Machine-learning estimates, not calculations

- HfO2 (P21/c), Sc in interstitial configuration carrying total charge +3, monoclinic: estimated HSE06 migration enthalpy 2.5 eV